Estimated by a model fitted to DFT

Within ML-predicted r2SCAN+rVV10, Fm-3m ZrO2(111) on Pm-3m Na3OCl(100) is found to have a W_sep of 1.55 J/m^2.
Within ML-predicted r2SCAN+rVV10, P63mc GaN(11-20) covered by Cmcm Ca3VN3(010) is found to have a W_sep of 1.58 J/m^2.